Surrogate-model predictions (not first-principles results):

Q: What does ML-r2SCAN+rVV10 give for CsAgSn$_{3}$ (space group I4mm)?
A: The shear modulus is 18.3 GPa.